Surrogate-model predictions

Formula; Theory; Remark; Result
Li (110)/PdCoO2 (01−11) (delafossite structure) interface; ML-estimated r2SCAN+rVV10; this method has passed no lab check, and failed one on pairs that react; work of interfacial separation per unit area 3.51 J/m2
orthorhombic Ta3N5 (001) on cubic CuCl (110); ML-estimated r2SCAN+rVV10; -; interface separation energy 1.29 J/m2
Cmcm YGe(001) on Im-3m K(110); ML-estimated r2SCAN+rVV10; -; interface separation energy 0.64 J/m2
orthorhombic CuTe (001) on trigonal Te (10-10); ML-estimated r2SCAN+rVV10; this method failed a lab check: work of separation; interface separation energy 0.26 J/m2
cubic Pd3Sn (111) on hexagonal BeO (0001)B; ML-estimated r2SCAN+rVV10; this method failed a lab check: work of separation; interface separation energy 1.33 J/m2
P63/mcm Ti5Si3(0001) on I41/amd CaCrO4(100); ML-estimated r2SCAN+rVV10; this method failed a lab check: work of separation; interface separation energy 3.33 J/m2
tetragonal YB4 (110) on hexagonal YCo5 (10-10); ML-estimated r2SCAN+rVV10; -; interface separation energy 4.48 J/m2
P42/mnm RuIn3(101) on Pm-3m KMgH3(110); ML-estimated r2SCAN+rVV10; -; interface separation energy 1.23 J/m2
cubic Cr3Si (100) on hexagonal MnSb (10-10); ML-estimated r2SCAN+rVV10; -; interface separation energy 2.89 J/m2
cubic CuAu3 (100) on cubic PdCu3 (100); ML-estimated r2SCAN+rVV10; -; interface separation energy 3.26 J/m2
Mg(0001) on B-ended NbB2(0001) (aluminium diboride structure); ML-estimated r2SCAN+rVV10; this method has passed no lab check, and failed one on pairs that react; work of interfacial separation per unit area 3.06 J/m2
Pnma TiB(101) on Fd-3m YIr2(100); ML-estimated r2SCAN+rVV10; -; interface separation energy 4.14 J/m2
trigonal SnS2 (0001) on hexagonal ZnS (0001)A; ML-estimated r2SCAN+rVV10; -; interface separation energy 0.31 J/m2
Cmcm CaTi2O4(001) on R-3c InF3(0001); ML-estimated r2SCAN+rVV10; this method failed a lab check: work of separation; interface separation energy 2.56 J/m2
hexagonal ScTe (10-10) on hexagonal PtSn (10-11); ML-estimated r2SCAN+rVV10; -; interface separation energy 1.38 J/m2
cubic ZnGa2O4 (100) on tetragonal ZnGa2Te4 (100); ML-estimated r2SCAN+rVV10; -; interface separation energy 1.24 J/m2